Surrogate-model predictions

Q: What does surrogate r²SCAN+rVV10 give for Fm-3m SrTe(100) on Pm-3m Ca3SnO(110)?
A: The work of separation is 0.55 J/m².

Q: What does surrogate r²SCAN+rVV10 give for I4/mcm Zr2Si(211) covered by P6/mmm YbSi2(11-20)?
A: The work of separation is 2.61 J/m².

Q: What does surrogate r²SCAN+rVV10 give for I-43d Bi4Si3O12(110) covered by Fm-3m DyH2(110) (remark: this method failed a lab check: work of separation)?
A: The work of separation is 1.95 J/m².

Q: What does surrogate r²SCAN+rVV10 give for R-3c GaF3(01-12) covered by F-43m YPtSb(110)?
A: The work of separation is 0.85 J/m².

Task: estimate the surrogate r²SCAN+rVV10 result for Pm-3m Po(100) covered by Cmcm ZrSi(111).
Answer: work of separation 1.13 J/m²

Task: estimate the surrogate r²SCAN+rVV10 result for Fm-3m CaO(100) covered by Fm-3m SrS(100).
Answer: work of separation 0.47 J/m²

Q: What does surrogate r²SCAN+rVV10 give for Fm-3m LaTe(100) on P6/mmm SrAg5(10-10)?
A: The work of separation is 1.06 J/m².

Task: estimate the surrogate r²SCAN+rVV10 result for R-3m AgScO2(01-12) covered by R-3m Y2C(0001) (remark: this method failed a lab check: work of separation).
Answer: work of separation 3.03 J/m²

Q: What does surrogate r²SCAN+rVV10 give for I-4 Zr3Te(100) covered by Pnma SrRuO3(010)?
A: The work of separation is 4.87 J/m².

Task: estimate the surrogate r²SCAN+rVV10 result for Cmc21 Bi2GeO5(100) covered by Pnma Ru2Si(100) (remark: this method failed a lab check: work of separation).
Answer: work of separation 2.67 J/m²

Q: What does surrogate r²SCAN+rVV10 give for the FeB-structured TiSi(110)/Au(111) interface (remark: this method has passed no lab check, and failed one on pairs that react)?
A: The work of separation is 2.5 J/m².

Q: What does surrogate r²SCAN+rVV10 give for P-3m1 MgCl2(0001) covered by P21/m V2O5(001)?
A: The work of separation is 0.17 J/m².